Formula, Space group, Case, Method, Result
ZrTiAl₅Ge (zirconium titanium aluminum germanide), P-4m2, -, ML-r2SCAN, shear modulus 93 GPa
Pt, Fm-3m, dilute Fe solute, ML-r2SCAN, solution energy E_sol (elemental solute reference) -1.36 eV